Compound, Space group, Functional, Result
Cu2AlGaS4, No. 121, ML-r2SCANh, electronic permittivity 6.03
ZnBe2Se2S, No. 44, ML-hybrid DFT (HSE06), electronic permittivity 5.51
Ca2Si, Fm-3m, "ML-HSE06, on the structure from r2SCANh", electronic permittivity in HSE06 9.4
Sr2Sc2O5, No. 166, ML-hybrid DFT (HSE06), electronic permittivity 3.53
CsRbAc2Tl4Br12, R3, ML-r2SCAN and r2SCAN+rVV10, electronic permittivity 3.35
DyB2O4Cl, No. 123, ML-hybrid DFT (HSE06), electronic permittivity 3.08
MgGa2GeN4, No. 82, ML-r2SCANh, electronic permittivity 4.92
La2Be2Al2ZnWO12, No. 14, ML-DFT (r2SCAN), electronic permittivity 4.14
Sr2CaWO6, P21/c, ML-hybrid DFT (HSE06), electronic permittivity 3.79
Li3Ta2Ag3Se8, No. 51, ML-r2SCAN and r2SCAN+rVV10, electronic permittivity 4.98
ZrTi2Sb4O16, No. 1, ML-hybrid DFT (HSE06), electronic permittivity 4.33
NaSi3BO8, No. 2, "ML-HSE06, on the structure from r2SCAN+U", electronic permittivity 2.40